Estimated by a model fitted to DFT

surrogate r2SCAN run on 3C-SiC, Ru_C with a neighbouring V_C carrying total charge 0 finished: activation energy for migration = 5.14 eV
estimated HSE06 run on rutile TiO2, complex of an extra, interstitial carbon atom and a nickel interstitial finished: binding energy (positive if they attract) (between neutral defects) = 0.63 eV
estimated HSE06 run on monoclinic HfO2 (space group P21/c), Cu at an interstitial site directly beside the O interstitial finished: binding energy (positive if they attract) (Cu_i(+1) + O_i(-2) → Cu_i–O_i(-1)) = 0.92 eV
ML-predicted HSE06 run on wurtzite GaN, Li on Ga's site next to Y on Ga's site (remark: shallow levels aren't counted) finished: -1/-2 level below the conduction band minimum = 1.95 eV
estimated HSE06 run on β-Ga2O3, Ga_i-O_i complex finished: binding energy (positive if they attract) (Ga_i(+3) + O_i(0) → Ga_i–O_i(+3)) = 0.46 eV
surrogate r2SCAN run on GeO2 (space group P3121), Se on interstitial sites in the 0 charge state, α-quartz finished: migration barrier = 1.02 eV
surrogate HSE06 run on c-Si, F occupying one Si site and S at a site normally held by Si side by side (remark: shallow levels aren't counted) finished: ε(+1/0) referenced to the valence band edge = 0.89 eV
estimated HSE06 run on α-SnO, substitutional Mn on the Sn sublattice paired with Mn at a Sn site finished: energy gain upon Mn_Sn(0) + Mn_Sn(0) → Mn_Sn–Mn_Sn(0) = 0.54 eV
ML-estimated HSE06 run on hexagonal La2O3, single Sc atom replacing La next to an extra Cr atom between lattice sites finished: charge-neutral pair binding energy = 0.54 eV
estimated HSE06 run on CuAu-type InGaAs2, Ge on Ga's site next to Mg on In's site, an ordered alloy finished: binding energy (positive if they attract) (Ge_Ga(+1) + Mg_In(-1) → Ge_Ga–Mg_In(0)) = 0.26 eV
estimated HSE06 run on α-Al2O3, nearest-neighbor pair of Fe replacing an Al atom and a C atom occupying an Al site finished: energy lowering upon pairing, C_Al(+2) + Fe_Al(+1) → C_Al–Fe_Al(+3) = 0.14 eV
estimated r2SCAN run on ZrSiO4, interstitially diffusing Ge with charge +4, zircon-type finished: migration energy = 1.04 eV
ML-predicted r2SCAN run on YF3 (space group Pnma), interstitial Pd diffusion, orthorhombic, charge 0 finished: activation energy for migration = 0.66 eV
surrogate HSE06 run on molybdenite (MoS2) (space group P63/mmc), Cl_S-Co_i complex finished: binding energy of the complex formed via Cl_S(0) + Co_i(0) + e⁻ → Cl_S–Co_i(-1) = 0.29 eV
estimated HSE06 run on monoclinic ZrO2, nearest-neighbor pair of Y on the Zr site and Mg replacing a Zr atom finished: binding energy for Mg_Zr(+1) + Y_Zr(-1) → Mg_Zr–Y_Zr(0) = 0.76 eV
ML-estimated HSE06 run on β-Si3N4, interstitial Cr next to interstitial O (remark: shallow levels aren't counted) finished: ε(0/-1) measured down from the conduction band edge = 2.87 eV